Estimates for ideal, clean interfaces

compound; method; remark; result
orthorhombic CrB(010) deposited on cubic ZrC(100); ML-estimated r²SCAN+rVV10; -; interface separation energy 3.68 J/m^2
sinoite-type Si2N2O(110) with a Sb(0001) overlayer; ML-estimated r²SCAN+rVV10; this method failed its lab check; work of interfacial separation per unit area 0.65 J/m^2
tetragonal CoPt(100) deposited on stannite-type Cu2CdGeTe4(001); ML-estimated r²SCAN+rVV10; this method failed a lab check: work of separation; interface separation energy 2.23 J/m^2
cubic CoSi2(110) deposited on hexagonal Ho(10-11); ML-estimated r²SCAN+rVV10; -; interface separation energy 3.68 J/m^2
full-Heusler Co2FeAl(110) deposited on tetragonal Pb2ZrTiO6(110) [perovskite (100)]; ML-estimated r²SCAN+rVV10; this method failed a lab check: work of separation; interface separation energy 1.31 J/m^2
hexagonal Pd2Ge(11-21) deposited on D019 Ti3Al(10-10); ML-estimated r²SCAN+rVV10; -; interface separation energy 3.72 J/m^2
monoclinic Ir4Si5(001) deposited on cubic Ca(110); ML-estimated r²SCAN+rVV10; -; interface separation energy 2.39 J/m^2
tetragonal Ti4O5(100) deposited on tetragonal InGaSb2(001) [zincblende (100)]; ML-estimated r²SCAN+rVV10; this method failed a lab check: work of separation; interface separation energy 1.61 J/m^2
I41md NbP(001) on Im-3m Li(110); ML-estimated r²SCAN+rVV10; -; interface separation energy 2.14 J/m^2
Rh(111) on CeO2(110) (fluorite structure); ML-estimated r²SCAN+rVV10; this method failed a lab check: a work of adhesion's change between two substrates; work of interfacial separation per unit area 1.64 J/m^2
B1 HoN(100) deposited on tetragonal SnO2(100); ML-estimated r²SCAN+rVV10; -; interface separation energy 1.06 J/m^2
hexagonal Ti2InN(0001) deposited on rhombohedral YOF(0001); ML-estimated r²SCAN+rVV10; this method failed a lab check: work of separation; interface separation energy 0.9 J/m^2